These calculated values have been blurred a little, so none is exact

compound; space group; case; functional; result
o-HfO2; Pca21; Mg_Hf-Ti_Hf complex; approximate HSE06; ε(-2/-3) − E_V 4.47 eV
α-Al2O3; R-3c; interstitial H atom adjacent to one Ti atom in place of a host Al atom; approximate HSE06; +2/+1 level, VBM-referenced 3.64 eV
HfZrO4; Pc; Ti at a site normally held by Hf and a single Sr atom replacing Hf on neighbouring sites, an ordered alloy; approximate HSE06; thermodynamic -3/-4 level above the valence band 5.36 eV